Surrogate-model predictions

1. zinc-blende aluminium arsenide, Ca-Zn pair (Ca_Al–Zn_Al): ML-predicted HSE06 pairing energy for Ca_Al[+] + Zn_Al[−] -> (Ca_Al-Zn_Al)[0] (isolated defects minus complex) 0.38 eV
2. c-boron nitride, Se-vacancy pair (Se_N–Vac_B): ML-predicted HSE06 pairing energy for n-type limit, EF = Ec (isolated defects minus complex) 4.9 eV